Surrogate-model predictions

| Crystal | Theory | Remark | Work of separation [J/m2] |
|---|---|---|---|
| cubic Mo3Si(100) on top of cubic LaN(100) | surrogate r2SCAN+rVV10 | this method failed a lab check: work of separation | 2.2 |
| film of K(110) on PtCoO2(01−12) | surrogate r2SCAN+rVV10 | this method has passed no lab check, and failed one on pairs that react | 1.2 |
| cubic YB12(110) on top of orthorhombic perovskite NaMgF3(001) | surrogate r2SCAN+rVV10 | this method failed a lab check: work of separation | 1.2 |
| cubic CoAl(100) on top of stannite Cu2CdSnTe4(001) | surrogate r2SCAN+rVV10 | this method failed a lab check: work of separation | 3 |
| Al3Sc(111) on Ti-ended Ti2SC(0001) (211 MAX structure) | surrogate r2SCAN+rVV10 | this method has passed no lab check, and failed one on pairs that react | 3.5 |
| cubic MgAu(110) on top of orthorhombic AuSn4(001) | surrogate r2SCAN+rVV10 | - | 1.2 |
| Im-3 IrSb3(110) on P-3m1 CaZn2P2(10-11) | surrogate r2SCAN+rVV10 | - | 1.1 |
| tetragonal Ta2Ni(110) on top of rhombohedral NiS(10-11) | surrogate r2SCAN+rVV10 | - | 3.9 |
| NaCl-type ThGe(100) on top of tetragonal K2HgO2(001) | surrogate r2SCAN+rVV10 | this method failed a lab check: work of separation | 0.4 |
| cubic ZrIr3(111) on top of rhombohedral In6WO12(0001) | surrogate r2SCAN+rVV10 | this method failed a lab check: work of separation | 1.9 |
| Pm-3m YbIn(100) on Im-3m V(111) | surrogate r2SCAN+rVV10 | - | 3.4 |
| I4/mmm NbGa3(001) on Fm-3m Co2MnSn(100) | surrogate r2SCAN+rVV10 | - | 3.8 |
| hexagonal PdTe(10-10) on top of rhombohedral Pt2Te3(0001) | surrogate r2SCAN+rVV10 | - | 0.4 |
| hexagonal HfB2(11-20) on top of orthorhombic Pd7Se4(010) | surrogate r2SCAN+rVV10 | - | 4 |
| film of Mg(0001) on Si2N2O(110) | surrogate r2SCAN+rVV10 | this method failed its lab check | 1.6 |
| tetragonal Ti5Se4(100) on top of cubic HfC(100) | surrogate r2SCAN+rVV10 | - | 0.9 |
| fcc Au(100) on top of aragonite-type LaBO3(101) | surrogate r2SCAN+rVV10 | this method failed a lab check: work of separation | 0.7 |
| C15 NdPt2(110) on top of cubic SiC2N4(110) | surrogate r2SCAN+rVV10 | this method failed a lab check: work of separation | 1 |
| I4/mcm V5Si3(100) on P-6m2 MoP(10-10) | surrogate r2SCAN+rVV10 | - | 4.5 |
| orthorhombic CaAg(010) on top of anti-ThCr2Si2-type La2BiO2(101) | surrogate r2SCAN+rVV10 | - | 1.4 |
| cubic TaC(100) on top of cubic Y3Al5O12(100) | surrogate r2SCAN+rVV10 | this method failed a lab check: work of separation | 1.1 |
| hexagonal TaSi2(0001) on top of hexagonal Li3P(0001) | surrogate r2SCAN+rVV10 | this method failed a lab check: work of separation | 1.1 |
| B2 TiRe(100) on top of cubic Ta3Al2C(100) | surrogate r2SCAN+rVV10 | - | 6.4 |
| film of Ce(001) on SrO(001) | surrogate r2SCAN+rVV10 | this method failed a lab check: a work of adhesion's change between two substrates | 1.1 |